At the ML-r2SCAN level, MgNbO$_3$ (space group P$\bar{1}$) (evaluated at temperature T = 300 K) shows a monoisotopic lattice thermal conductivity of 9.2 W/(m·K).

At the ML-r2SCAN level, Rb3Bi3SnS8 (space group R-3m) shows a lattice contribution to the thermal conductivity at 300 K (directional average, single isotope per element, r2SCAN + BTE) of 1.11 W/(m·K).

At the ML-r2SCAN level, RaAcFe$_2$O$_5$ (space group P4/mmm) (temperature: 300) shows a lattice contribution to the thermal conductivity at 300 K (directional average, single isotope per element, r2SCAN + BTE) of 4.7 W/(m·K).

According to ML-r2SCAN+rVV10, K$_2$MgV$_2$O$_7$ (space group P$\bar{1}$) (temperature: 300) has a lattice contribution to the thermal conductivity at 300 K (directional average, single isotope per element, r2SCAN + BTE) of 1.11 W/(m·K).

According to ML-r2SCAN, Tb$_7$RhBr$_{12}$ (space group R$\bar{3}$) has a lattice contribution to the thermal conductivity at 300 K (directional average, single isotope per element, r2SCAN + BTE) of 0.59 W/(m·K).

According to ML-r2SCAN, Fe$_3$O$_3$(AsO$_4$) (space group R3m) (evaluated at temperature T = 300 K) has a monoisotopic lattice thermal conductivity of 4.6 W/(m·K).

According to ML-r2SCAN, Ba2La2ClOF7 (space group P-1) (at 300 K) has a monoisotopic lattice thermal conductivity of 1.62 W/(m·K).

At the ML-r2SCAN level, Sr$_3$Sm$_5$Cu$_2$Au$_5$O$_{20}$ (space group P3m1) shows a lattice contribution to the thermal conductivity at 300 K (directional average, single isotope per element, r2SCAN + BTE) of 2.90 W/(m·K).